1. monoclinic NbTaAg$_2$O$_6$ [C2/m, monoclinic]: ML-r²SCAN+U vibrational Helmholtz energy A$_{vib}$ at 298 K 13 meV atom⁻¹
2. monoclinic B$_2$InGaO$_6$ [P2$_1$/c, monoclinic]: ML-r2SCAN meta-GGA vibrational Helmholtz energy A$_{vib}$ at 298 K 82 meV atom⁻¹
3. tetragonal Zn$_3$Ti [I4/mmm, tetragonal]: ML-r2SCAN meta-GGA vibrational Helmholtz energy A$_{vib}$ at 298 K -21 meV atom⁻¹
4. tetragonal BaIBr [P4/nmm, tetragonal]: ML-r²SCAN+rVV10 vibrational Helmholtz energy A$_{vib}$ at 298 K -79 meV atom⁻¹